Please note that all values here are machine-learned estimates of the indicated method's results, not actual calculations or measurements. Some random noise has been added.

Here the work of separation (relaxed, with the impurity staying on whichever surface gives the lower energy) for tungsten (110)/TaN-terminated tungsten carbide-structured tantalum nitride (10-11) with 12.2 atoms of magnesium per square nanometre between film and substrate (remark: not checked against measurements) is given by ML-r2SCAN as 2.3 J/m2.
With exchange and correlation described by ML-HSE06, the binding energy E<sub>b</sub> for neutral defects (positive if bound) for the Ta–Ta complex (Ta<sub>Si</sub>–Ta<sub>Si</sub>) in silicon is 2.6 eV.
The ML-HSE06 value of the binding energy of the complex (neutral pair from neutral constituents, energy cost of separating the pair) for a defect pair of Cr on a lattice site and Cu on a lattice site (CrGe–CuGe) in α-germanium is 0.53 eV.
With ML-r2SCAN, the solute segregation energy (energy with the dopant at its preferred interface site less that with it in the semiconductor) for a single arsenic atom replacing Si where gold meets SiGe (001) (remark: an idealized interface) is -0.52 eV.
Estimated dopant segregation energy for the In_Si substitutional defect at the plane of contact between V2B3 and silicon (001) (remark: an idealized interface) (ML-r2SCAN): about -1.4 eV.
With ML-HSE06, the binding energy of the complex (> 0 is attractive) for neutral pair from neutral constituents for the tantalum–tantalum complex (Ta_Sn–Ta_Sn) in α-SnO is about 0.46 eV.
With exchange and correlation described by ML-HSE06, the binding energy (positive if they attract) (between neutral defects) for a vacancy of Ge next to Ba on Si's site in zinc-blende SiGe (F-43m, an ordered alloy) is 3.1 eV.
Note that the ML-r2SCAN dopant segregation energy (positive if the dopant prefers the semiconductor interior to every interface site) for an interface between a-Ta0.9Nb0.1O2.5 and silicon (001) containing an extra zirconium atom between lattice sites (remark: an idealized interface; a learned potential made the glass) is -1.2 eV.
